| formula | theory | remark | energy of formation ΔE_f [eV per atom] |
|---|---|---|---|
| amorphous Zr55Mo31Si14 oxide | ML-r2SCAN+rVV10 | a learned potential made the glass | -3.1 |
| amorphous Sn12As88 | ML-r2SCAN+rVV10 | a learned potential made the glass | 0.1 |
| Zn₀.₃₆In₀.₃Ga₀.₂₃Si₀.₁₁O₁.₃₈ glass | ML-r2SCAN+rVV10 | a learned potential made the glass | -1.9 |
| Ge₀.₇₈Si₀.₁₃Ta₀.₀₅Ti₀.₀₄O₂.₀₂ glass | ML-r2SCAN+rVV10 | a learned potential made the glass | -2.0 |
| amorphous Ge28Si35Ga13Te24 | ML-r2SCAN+rVV10 | a learned potential made the glass | 0.1 |
| Hf₀.₅₂Y₀.₂₃Al₀.₁₉Si₀.₀₆O₁.₇₉ glass | ML-r2SCAN+rVV10 | a learned potential made the glass | -3.6 |
| amorphous Ca83Al10N7 | ML-DFT (r2SCAN) | a learned potential made the glass | -0.1 |
| Hf₀.₅Y₀.₄₃Zr₀.₀₇O₁.₇₈ glass | ML-r2SCAN+rVV10 | a learned potential made the glass | -3.8 |
| In₀.₄₁Sn₀.₃₅Zr₀.₂₄O₁.₈ glass | ML-r2SCAN+rVV10 | a learned potential made the glass | -2.2 |
| Zn₀.₃₉Si₀.₂₉Sn₀.₁₉In₀.₁₃O₁.₅₄ glass | ML-r2SCAN+rVV10 | a learned potential made the glass | -2.1 |
| amorphous Hf78Al9Sc7Ta6 oxide | ML-r2SCAN+rVV10 | a learned potential made the glass | -3.7 |
| potassium magnesium oxynitride glass (Mg/(K+Mg) = 0.38, N/(N+O) = 0.26) | ML-r2SCAN+rVV10 | a learned potential made the glass | -1.5 |
| amorphous Ta63Bi27Cu10 oxide | ML-r2SCAN+rVV10 | a learned potential made the glass | -2.6 |
| Sr₀.₂₇Nb₀.₂₅H₀.₄₈ glass (1.553 g/cm3) | ML-r2SCAN+rVV10 | a learned potential made the glass | -0.4 |
| amorphous Ge71Si5Te24 | ML-r2SCAN+rVV10 | a learned potential made the glass | 0.2 |
| amorphous Al76Hf17Si7 oxynitride with 20% N | ML-r2SCAN+rVV10 | a learned potential made the glass | -2.9 |